| compound | functional | remark | n-type Schottky barrier [eV] |
|---|---|---|---|
| Pm-3m ScRh3(111) on P4/nmm WO3(001) | ML-r2SCAN+rVV10 with HSE06 band edges | this method failed a lab check | -0.8 |
| cubic CsPbBr₃ (100) contacted by Mn₃Ga (001) | ML-r2SCAN+rVV10 with HSE06 band edges | this method failed a lab check | 0.5 |
| SrZn₂P₂ (0001) contacted by Fe (100) | ML-r2SCAN+rVV10 with HSE06 band edges | this method failed a lab check | 0.5 |
| GaO₂H (100) contacted by Ru (101̄0) | ML-r2SCAN+rVV10 with HSE06 band edges | this method failed a lab check | 1.1 |
| Cmcm Hf3AlN(001) on P4/nmm SrTiN2(001) | ML-r2SCAN+rVV10 with HSE06 band edges | this method failed a lab check | -0.1 |
| Ba₃P₄ (100) contacted by TiAl₃ (101) | ML-r2SCAN+rVV10 with HSE06 band edges | this method failed a lab check | 0.4 |
| Pm-3n Nb3Te(100) on Fm-3m NaCl(100) | ML-r2SCAN+rVV10 with HSE06 band edges | this method failed a lab check | 1.5 |
| Al₄CO₄ (110) contacted by Ag (111) | ML-r2SCAN+rVV10 with HSE06 band edges | this method failed a lab check | 2.6 |